Approximate values from a learned model for known or invented materials.

| crystal | theory | remark | result |
|---|---|---|---|
| single-layer SnS₂ supported on Ru (101̄1) | ML-r²SCAN+rVV10 with HSE06 band edges | this method failed a lab check | n-SBH 0.8 eV |
| interface of In₀.₅Al₀.₀₆₂₅Ga₀.₄₃₇₅As with CdS₀.₆₂₅Se₀.₃₇₅, coherently strained to (001)-oriented GaAs | ML-HSE06+SOC | this method failed a lab check | conduction-band offset (CdS₀.₆₂₅Se₀.₃₇₅ minus In₀.₅Al₀.₀₆₂₅Ga₀.₄₃₇₅As) -0.3 eV |